Machine-learning estimates, not calculations

When the tetragonal molybdenum dioxide (101)/niobium diantimonide (20-1) interface is calculated with estimated r2SCAN+rVV10, the separation work is 1.16 J/m².
We ran estimated r2SCAN+rVV10 on the MgAg (110)/cuprous chromite (1-102) interface (remark: this method failed a lab check: work of separation) and found that its separation work is 1.29 J/m².
When the magnesium (10-10)/palladium (100) interface is calculated with estimated r2SCAN+rVV10, the separation work is 3.98 J/m².
We ran estimated r2SCAN+rVV10 on the LaMg2 (111)/MgAu (111) interface and found that its separation work is 2.33 J/m².